The numbers that follow are not calculations or measurements: all are machine-learned estimates of what the specified method would give. Some random noise has been added.

The ML-predicted r2SCAN number for the minimum segregation energy (interface minus semiconductor interior, at the most favourable site) of the ZrSi2/Si(110) heterointerface hosting one Sb atom in place of a host Si atom (remark: an idealized interface) is -0.97 eV.
[ML-predicted r2SCAN] The segregation energy per dopant atom for a single Pd interstitial at the interface between Lu3Si5 and Si(111) (remark: an idealized interface) is -1.1 eV.
This section concerns N at a site normally held by Ge at the ZrSi/Ge(111) interface (remark: an idealized interface), whose interfacial dopant segregation energy in ML-predicted r2SCAN is -3.71 eV.
Note on interstitial O at the Ca5Ge3 (relaxed from COD 1525750)/Si(110) interface (remark: an idealized interface): dopant segregation energy (positive if the dopant prefers the semiconductor interior to every interface site) with ML-predicted r2SCAN is -2.2 eV.
Here the binding energy (cost of moving the two defects far apart, all species neutral) for substitutional Be on the Ca site as a nearest neighbour of the P-on-Ca substitution in CaF2 (Fm-3m) is given by ML-predicted HSE06 as about 1.6 eV.
In the ML-predicted r2SCAN description of the amorphous La0.6Al0.4O1.5/Ge(001) interface with the Ga_Ge substitutional defect (remark: an idealized interface; a learned potential made the glass), the segregation energy (dopant energy at the best interface site minus that inside the semiconductor) is -0.5 eV.
This section concerns the V_Zn defect next to Ni occupying one Zn site in ZnO, whose neutral-pair binding energy in ML-predicted HSE06 is about 2.33 eV.
For the nearest-neighbour configuration of a vacancy left by a missing W atom and Na on the W sublattice in WS2 (P63/mmc), ML-predicted HSE06 gives the neutral binding energy (referenced to the two isolated neutral defects, positive if pairing is favoured) as 0.6 eV.
Checked the ML-predicted HSE06 neutral complex binding energy for interstitial Mn adjacent to the Al interstitial in bixbyite In2O3 and got -0.5 eV.
Here the binding energy for the nearest-neighbour pair of one Te atom in place of a host C atom and substitutional O on the C site in 4H-SiC (remark: all defects neutral) is given by ML-predicted HSE06 as 1.74 eV.
Applied to a single Pd interstitial placed at the YZn3-on-Si(110) interface (remark: an idealized interface), ML-predicted r2SCAN gives the dopant segregation energy as -2.3 eV.
The entry for the 1NN complex of Ag substituting for Ge with interstitial Li in Ge records the ML-predicted HSE06 pair binding energy (energy of the isolated neutral defects minus that of the neutral pair) as about 1.0 eV.
Property: segregation energy (dopant energy at the best interface site minus that inside the semiconductor); system: the amorphous Y2O3/Si(001) interface with the Mg-on-Si substitution (remark: an idealized interface; a learned potential made the glass); ML-predicted r2SCAN value: about -1.84 eV.
The table lists the ML-predicted HSE06 defect-defect binding energy for an extra Zr atom between lattice sites adjacent to Mn substituting for Ge in rutile GeO2 (remark: all defects neutral) as about 3.76 eV.
Within ML-predicted r2SCAN, the interface segregation energy for a substitutional Ge atom in the interfacial region of V3Sn (relaxed from COD 1540204)/Si(111) (remark: an idealized interface) comes to -0.2 eV.
For an extra Zn atom between lattice sites at the junction of amorphous HfTiO4 and Si(001) (remark: an idealized interface; a learned potential made the glass), the bulk-to-interface segregation energy at the ML-predicted r2SCAN level of theory is -1.5 eV.
Density functional theory with ML-predicted r2SCAN+rVV10 puts the work of separation (relaxed separated slabs minus the joined interface, per unit area, with the impurity on its preferred side) for a film of RuAl(110) on Sr-ended orthorhombic perovskite-type SrHfO3(101) with 5.3e14 S atoms per square centimetre at the interface (remark: this method failed a lab check: a work of adhesion's change between two substrates) at 0.71 J/m².
